Estimates for ideal, clean interfaces

Li(100)/ThRh$_{3}$(100) | ML-r2SCAN+rVV10 | work of separation W$_{sep}$ 3.1 J m⁻²